Surrogate-model predictions

cubic YMg(100)/cubic Al(111) by ML-predicted r2SCAN+rVV10 → work of separation 2.4 J/m2
orthorhombic Ir3Si4(100)/hexagonal Hf(10-10) by ML-predicted r2SCAN+rVV10 → work of separation 4.4 J/m2
P63/mmc Ti(10-10) on Pm-3m CoAl(110) by ML-predicted r2SCAN+rVV10 → work of separation 4.5 J/m2
Im-3m Na(100) on P-6m2 WC(11-20) by ML-predicted r2SCAN+rVV10 → work of separation 1.5 J/m2
Pm-3m YbIn(110) on P-6m2 TaN(10-11) by ML-predicted r2SCAN+rVV10 → work of separation 2.9 J/m2
cubic TmTl(110)/tetragonal CuBSe2(103) by ML-predicted r2SCAN+rVV10 (remark: this method failed a lab check: work of separation) → work of separation 1.7 J/m2
rhombohedral RbErO2(10-14)/monoclinic Sr2B2O5(001) by ML-predicted r2SCAN+rVV10 → work of separation 1 J/m2
P-421c Pd4S(110) on P-3m1 MgI2(0001) by ML-predicted r2SCAN+rVV10 (remark: this method failed a lab check: work of separation) → work of separation 0.6 J/m2
Co(0001) on AlPO4(10−12) (berlinite structure) by ML-predicted r2SCAN+rVV10 (remark: this method failed a lab check: a work of adhesion's change between two substrates) → work of separation 1.1 J/m2
Y(0001)/NiGe(210) interface by ML-predicted r2SCAN+rVV10 (remark: this method has passed no lab check, and failed one on pairs that react) → work of separation 3.1 J/m2
cubic CoSi(110)/cubic InP(100) by ML-predicted r2SCAN+rVV10 (remark: this method failed a lab check: work of separation) → work of separation 1.9 J/m2
P63/mmc NbSe2(0001) on P4/mmm FePt(101) by ML-predicted r2SCAN+rVV10 → work of separation 1.3 J/m2
Fm-3m Rh(110) on Fm-3m Au(100) by ML-predicted r2SCAN+rVV10 → work of separation 3.3 J/m2
cubic HgF2(110)/cubic GaAs(110) by ML-predicted r2SCAN+rVV10 → work of separation 2 J/m2
Zn(0001)/NiGe(011) interface by ML-predicted r2SCAN+rVV10 (remark: this method has passed no lab check, and failed one on pairs that react) → work of separation 1.6 J/m2
tetragonal CuAu(110)/tetragonal SnF4(001) by ML-predicted r2SCAN+rVV10 (remark: this method failed a lab check: work of separation) → work of separation 0.5 J/m2
P4/mmm CoPt(001) on I-42m Cu2CdSiTe4(103) by ML-predicted r2SCAN+rVV10 (remark: this method failed a lab check: work of separation) → work of separation 2.7 J/m2
tetragonal TiAl3(101)/cubic CdSe(110) by ML-predicted r2SCAN+rVV10 (remark: this method failed a lab check: work of separation) → work of separation 1.7 J/m2
trigonal SrMg2Bi2(0001)/tetragonal Ba2ZnN2(101) by ML-predicted r2SCAN+rVV10 → work of separation 1 J/m2
cubic Ta(100)/hexagonal Zn(0001) by ML-predicted r2SCAN+rVV10 → work of separation 3.2 J/m2
P6/mmm YGa2(0001) on Fm-3m Ag(100) by ML-predicted r2SCAN+rVV10 → work of separation 2.2 J/m2
F-43m VFeSb(110) on Pbam Ca2SnO4(111) by ML-predicted r2SCAN+rVV10 → work of separation 1.7 J/m2
tetragonal Mo2N(100)/orthorhombic ScGe2(021) by ML-predicted r2SCAN+rVV10 → work of separation 2.7 J/m2
cubic ThRh3(110)/cubic K3AuO(110) by ML-predicted r2SCAN+rVV10 (remark: this method failed a lab check: work of separation) → work of separation 1.6 J/m2